Properties predicted by machine learning:

Sr2Ag(VO4)2 (C2/m, monoclinic); ML-HSE06; high-frequency dielectric constant ε∞ 4.03
Si0.96875Ge0.03125/AlAs0.125P0.875 on GaAs(001); ML-HSE06+SOC (remark: this method failed a lab check); hole barrier from the first layer into the second layer 0.70 eV
NaRb3Se4 (P4/mcc), (110) surface; ML-r2SCAN+rVV10; valence band maximum below the vacuum level 3.32 eV
non-crystalline Si49Se33Ga18; ML-r2SCAN+D3 (remark: a learned potential made the glass); form. energy -0.28 eV atom⁻¹